Estimates for ideal, clean interfaces

| Compound | Functional | Remark | Work of separation [J/m²] |
|---|---|---|---|
| P-6m2 NbN(10-11) on Pnma BaSi2O5(100) | ML-r2SCAN+rVV10 | this method failed a lab check: work of separation | 1.17 |
| perovskite KMgH3 (110) with an orthorhombic HfGeTe4 (010) overlayer | ML-r2SCAN+rVV10 | - | 0.49 |
| cubic Xe (100) with a hexagonal LaSeF (10-12) overlayer | ML-r2SCAN+rVV10 | - | 0.18 |
| R-3m B6P(0001) on Fm-3m ZrO2(111) | ML-r2SCAN+rVV10 | - | 2.26 |
| trigonal Tm2O2S (01-11) with a cubic Ar (100) overlayer | ML-r2SCAN+rVV10 | - | 0.15 |
| I4/mcm CuAl2(211) on Im-3m Ra(110) | ML-r2SCAN+rVV10 | - | 1.52 |
| interface between Cu (111) and Ti-terminated Ti3SiC2 (0001) | ML-r2SCAN+rVV10 | this method has passed no lab check, and failed one on pairs that react | 4.14 |
| rhombohedral TlSbTe2 (0001) with a cubic ScPd3 (100) overlayer | ML-r2SCAN+rVV10 | this method failed a lab check: work of separation | 0.94 |
| β-MoTe2 (001) with a hexagonal Co (0001) overlayer | ML-r2SCAN+rVV10 | - | 1.27 |
| P6/mmm AlB2(0001) on P-3m1 SrZn2P2(0001) | ML-r2SCAN+rVV10 | this method failed a lab check: work of separation | 1.06 |
| orthorhombic AlInN2 (010) [wurtzite (10-10)] with an α-MoGe2 (101) overlayer | ML-r2SCAN+rVV10 | this method failed a lab check: work of separation | 2.81 |
| Cmcm CaAg(001) on Pm-3m MgAu(111) | ML-r2SCAN+rVV10 | - | 1.83 |